Surrogate-model predictions for materials that may not exist (not simulated directly)

compound; symmetry; functional; imaginary part of the dielectric function at 633 nm
BaY₃Te₂; No. 71; ML-r²SCAN+rVV10; 8.6